Estimated by a model fitted to DFT

{"compound": "m-HfO2", "system": "N on the O sublattice and Sc substituting for Hf side by side", "method": "ML-HSE06", "remark": "shallow levels aren't counted", "thermodynamic +3/+2 level above the valence band [eV]": 1.5}